These notes report only estimates from a machine-learned model of what the named methods would give, not calculations or measurements. Some random noise has been added.

The ML-predicted DFT-r2SCAN prediction for the best-site segregation energy of one Hf atom in an interstitial position at the junction of ZrAs (relaxed from COD 9008970) and Si(111) (remark: an idealized interface) is -0.6 eV.
Turning to one vanadium atom in an interstitial position at the SiGe(110) face beneath a layer of Na (bcc) (remark: an idealized interface), the ML-predicted DFT-r2SCAN interface segregation energy (lowest-energy interface site minus semiconductor bulk site) amounts to -1.0 eV.
Turning to a film of Co(0001) on fluorite-type CeO2(111) with B at 0.57 monolayer coverage at the interface (remark: not checked against measurements), the ML-predicted DFT-r2SCAN relaxed separation work (lower of the values for leaving the impurity on the film or on the substrate) amounts to 2.4 J/m².
In the ML-predicted DFT-r2SCAN description of Mo(110) bonded to berlinite-type AlPO4(10-12) with N impurities at 1.3e15 cm⁻² in between (remark: not checked against measurements), the interfacial work of separation (both surfaces relaxed, impurity retained by the one that binds it more strongly) is 0.03 J/m².
The ML-predicted DFT-HSE06 value of the pair stabilization energy (energy saved by combining two neutral defects into a neutral complex) for a single Co atom replacing Te and the H_Mo substitutional defect side by side in ML MoTe2 is 2.1 eV.
For a Li–Te defect pair (Li_{Ti}–Te_{O}) in rutile titanium dioxide (P42/mnm), ML-predicted DFT-HSE06 gives the binding energy (positive if they attract) (between neutral defects) as about 5.2 eV.
[ML-predicted DFT-r2SCAN] The segregation energy (negative when the best interface site is more stable than a site inside the semiconductor) for the Li_i defect at the interface of SiGe(001) with an overlayer of YAs (remark: an idealized interface) is -0.79 eV.
For Ir(111) deposited over Mn at 0.14 monolayer coverage on ZrO2(-111) (baddeleyite type) (remark: not checked against measurements), the relaxed separation energy per unit area at the ML-predicted DFT-r2SCAN level of theory is about 1.0 J/m².
As for substitutional C on the Ge site in the interfacial region of Bi/Ge(001) (remark: an idealized interface), the interfacial segregation energy with ML-predicted DFT-r2SCAN comes out at -0.2 eV.
ML-predicted DFT-r2SCAN predicts the segregation energy (negative when the best interface site is more stable than a site inside the semiconductor) for Sn on a host lattice site at the interface of Lu0.8Nb0.2O1.7 on Ge(001) (remark: an idealized interface; a learned potential made the glass) to be about -0.3 eV.
Within the ML-predicted DFT-r2SCAN approximation, the interface segregation energy for Mn at an interstitial site at the interface that Si(001) forms with HfTiO4 (remark: an idealized interface; a learned potential made the glass) takes the value about 0.03 eV.
The table lists the ML-predicted DFT-r2SCAN energy of segregation (dopant at the optimal interface site minus dopant in the semiconductor) for a substitutional Be atom at the interface that SiGe(110) forms with Ca (fcc) (remark: an idealized interface) as about -0.7 eV.
In this work, the binding energy (neutral defects, positive if bound) for a vacancy–silver defect pair (V_C–Agᵢ) in 4H-silicon carbide at the ML-predicted DFT-HSE06 level is 6.2 eV.
The predicted interfacial dopant segregation energy for the Rh2Ge/Si(001) heterointerface hosting one Cl atom in an interstitial position (remark: an idealized interface), using ML-predicted DFT-r2SCAN, is -3.5 eV.
The ML-predicted DFT-HSE06 value of the E_bind (neutral pair from neutral constituents, positive means attraction) for the Cᵢ–Fᵢ complex in molybdenite (moly disulfide) (P6₃/mmc) is 0.5 eV.
System: interstitial F adjacent to interstitial Hf in quartz-type GeO2; functional: ML-predicted DFT-HSE06; E_bind for neutral defects (> 0 is attractive): 4.4 eV.
What does ML-predicted DFT-HSE06 give for the binding energy (positive if they attract) (between neutral defects) of the Co-O pair (Co_i–O_Ge) in Ge? 2.00 eV.
